crystal  space group  method  lowest plasmon [eV]
AgHfRh2  Cmcm  ML-r²SCAN  11.0
Mn-Co-Zn compound Mn5CoZn4  P-1, #2  ML-r²SCAN  14.4
P3Mg3NiPdZn  P-6, #174  ML-r²SCAN  17.2
LaZr4Co3Cu6Se20  P21/m, #11  ML-r²SCAN  18.8
Sc-Os-Al compound Sc6Os7Al16  Fm-3m, #225  ML-r²SCAN  19.1
silver bismuth telluride (Ag2BiTe3)  Immm, #71  ML-r²SCAN  14.4
lithium palladium germanide (LiPdGe)  P63/mmc, #194  ML-r²SCAN  14.7
Gd-Ga compound GdGa12  Fm-3m, #225  ML-r²SCAN  14.1
strontium tungsten iron phosphide (SrWFeP2)  I-4m2, #119  ML-r²SCAN  16.6
VMn3Ir12  P4/mmm  ML-r²SCAN  18.9
niobium ruthenium germanide (Nb4Ru3Ge)  Pmmm, #47  ML-r²SCAN  17.3
Ni-Cd-Al compound Ni4Cd3Al  R3, #146  ML-r²SCAN  12.2
Cr-Pd-Ga compound CrPd9Ga2  P4/mmm, #123  ML-r²SCAN  14.2
Hf3AlCP  P-3m1  ML-r²SCAN  18.5
indium selenide (In3Se2)  R-3c, #167  ML-r2SCAN+rVV10  13.0
Ca4RhSi  C2/c  ML-r²SCAN  10.9
MgRu7  Fm-3m  ML-r²SCAN  10.7
Ti5Co2  I4/mmm  ML-r²SCAN  16.3
Zr-Mn-Pd compound Zr5Mn4Pd  P4/mmm, #123  ML-r²SCAN  14.7
BaCa12Y12Cu  I4/mmm  ML-r²SCAN  9.5
PtTeS  C2/m, #12  ML-r2SCAN+rVV10  19.7
calcium cobalt arsenide (CaCo4As2)  P42/mnm, #136  ML-r²SCAN  17.6
Hf2TaVNi2Bi2  P-3m1, #164  ML-r²SCAN  17.0
Y2Co5Ga2  R-3m  ML-r²SCAN  14.7